1. glassy In2O3–HfO2 (56.2 mol% In2O3, 43.8 mol% HfO2): ML-r²SCAN+rVV10 (remark: a learned potential made the glass) E_form -2.38 eV atom⁻¹
2. interface between VP and 3C-SiC (110): ML-r²SCAN with HSE06 band edges (remark: this method failed a lab check) electron Schottky barrier 0.50 eV
3. amorphous SiO2/HfO2 with an oxide layer of 75% Bi and 25% Nb: ML-r²SCAN (remark: a learned potential made the glass; this method failed a lab check; the HfO2 is largely crystalline) ΔVt -0.576 V
4. NaFe(CO3)(SeO3) [R-3], (01-18) surface: ML-r²SCAN+U+rVV10 γ_surf 0.49 J/m²
5. SiO2 (101) [I-42d]/hexagonal LaSeF (0001) heterojunction: ML-r²SCAN+rVV10 with HSE06 band edges valence band offset E_v(SiO2) − E_v(LaSeF) -3.56 eV
6. cubic KY3F10, point defect Sr_Y: ML-HSE06 (remark: further charges may be stable) acceptor ionization energy (-/0) 1.33 eV
7. Er16Co3Tc7Sn21Mo [R-3m, rhombohedral]: ML-r²SCAN B_0 94 GPa
8. Na14Cd2O9 [P-3, trigonal], point defect C_O: ML-HSE06 (remark: further charges may be stable) (0/+) donor level above the valence band 2.41 eV
9. In2FeS4 [I4/m]: ML-r²SCAN+rVV10 r2SCAN-BTE orientationally averaged lattice thermal conductivity at 300 K in the isotopically pure limit 4.5 W/(m K)
10. Ba0.5Sr0.5ZrO3–La0.5Bi0.5GaO3 heterointerface (substrate: BaHf0.25Ge0.75O3(001)): an ML model of a dielectric-dependent hybrid + SOC (remark: this method failed a lab check) valence band offset E_v(Ba0.5Sr0.5ZrO3) − E_v(La0.5Bi0.5GaO3) -1.08 eV
11. SrGe7N10 [Pc, monoclinic], point defect V_N: ML-HSE06 (remark: further charges may be stable) acceptor ionization energy (-/0) 2.46 eV
12. amorphous Zn73B27 oxide: ML-r²SCAN with HSE06's shift (remark: a learned potential made the glass; this method failed a lab check) estimated Tauc band gap 3.11 eV
13. hexagonal Co (0001) on top of rhombohedral TlSbTe2 (11-20): ML-r²SCAN+rVV10 (remark: this method failed a lab check) work of separation (WoS) 1.71 J/m²
14. Sn2PdBr6 [P21/c, monoclinic]: ML-r²SCAN+rVV10 estimated electronic band gap 1.30 eV
15. glassy Hf0.57La0.43O0.78N0.67: ML-r²SCAN (remark: a learned potential made the glass) zero-frequency dielectric constant 25.0
16. amorphous Al35B36Fe29: ML-r²SCAN (remark: a learned potential made the glass) mass per unit volume 4.71 g/cm³